Machine-learning estimates, not calculations

Q: What does ML-estimated r2SCAN+rVV10 give for the Ni₂Si(101)–RuAl(110) interface (remark: this method has passed no lab check, and failed one on pairs that react)?
A: The ideal work of separation is 4.16 J m-2.

Task: estimate the ML-estimated r2SCAN+rVV10 result for P63/mcm Hf5Si3(0001) on Fm-3m Ir(100).
Answer: ideal work of separation 5.47 J m-2